Rough figures, taken from calculations and perturbed at random

{"formula": "alpha-Al₂O₃", "sg": "R3̄c", "case": "vacancy-carbon pair (V_O–C_Al)", "xc": "approximate HSE06", "remark": "C_Al–v_O(-2) can rearrange into a lower defect; C_Al–v_O can rearrange into a lower defect; the host may rearrange around C_Al(-2)", "E_bind ((C_Al–V_O) (q = -2) formed from C_Al (q = -2) + V_O (q = 0), energy released on pairing) [eV]": 2.29}
{"formula": "β-Ga2O3", "sg": "C2/m", "case": "In on Ga's site next to Zn on Ga's site", "xc": "approximate HSE06", "E_bind ((In_Ga–Zn_Ga) (q = -1) formed from In_Ga (q = 0) + Zn_Ga (q = -1), energy released on pairing) [eV]": 0.23}
{"formula": "monoclinic HfO₂", "case": "copper-sulfur pair (Cuᵢ–S_O)", "xc": "approximate HSE06", "remark": "a level of S_O–Cu_i may be missing", "E_bind ((S_O–Cuᵢ) (q = +4) formed from S_O (q = +2) + Cuᵢ (q = +2), energy released on pairing) [eV]": -0.19}
{"formula": "α-quartz SiO₂", "sg": "P3₂21", "case": "sulfur-aluminum pair (S_O–Al_Si)", "xc": "approximate HSE06", "E_bind ((Al_Si–S_O) (q = 0) formed from Al_Si (q = -1) + S_O (q = +1), energy released on pairing) [eV]": 1.91}